Estimated by a model fitted to DFT

baddeleyite-type hafnium oxide, potassium–carbon complex (K<sub>Hf</sub>–C<sub>O</sub>) by ML-HSE06 -> pair binding energy (positive = bound) for (C<sub>O</sub>–K<sub>Hf</sub>) (q = +1) formed from C<sub>O</sub> (q = +4) + K<sub>Hf</sub> (q = -3) 4.25 eV
corundum (alumina), zinc–potassium complex (Zn<sub>Al</sub>–K<sub>Al</sub>) by ML-predicted HSE06 (remark: shallow levels aren't counted) -> transition level ε(0/+1) measured from the VBM 0.76 eV
4H-silicon carbide, lithium–boron complex (Li<sub>i</sub>–B<sub>C</sub>) by estimated HSE06 -> pair binding energy (positive = bound) for (B<sub>C</sub>–Li<sub>i</sub>) (q = 0) formed from B<sub>C</sub> (q = -1) + Li<sub>i</sub> (q = +1) 1.03 eV
ZrO2 (P42/nmc), Zn migration by the interstitial mechanism, tetragonal, charge +2 by ML-HSE06 -> migration barrier 1.77 eV